Estimated by a model fitted to DFT

* 3C-SiC [F-43m], Al on Si's site next to Al on Si's site: ML-estimated HSE06 pair binding energy (> 0 is attractive) for (Al_Si-Al_Si)²⁻ formed from Al_Si¹⁻ + Al_Si¹⁻ -0.52 eV
* polar orthorhombic hafnium(IV) oxide [Pca21], complex of C at the Hf position and Nb at the Hf position (C_Hf–Nb_Hf): ML-estimated HSE06 pair binding energy (> 0 is attractive) for neutral defects 0.51 eV
* wurtzite GaN [P63mc], Mn on Ga's site next to N on Ga's site: estimated HSE06 pair binding energy (> 0 is attractive) for neutral defects 1.36 eV